# Neural-network predictions for materials that may not exist (not simulated directly)

ML-r2SCAN predicts that amorphous Si$_{26.8}$Sc$_{9.4}$O$_{56.2}$N$_{7.7}$ (remark: a learned potential made the glass) has a predicted gap with tail states of 3.59 eV.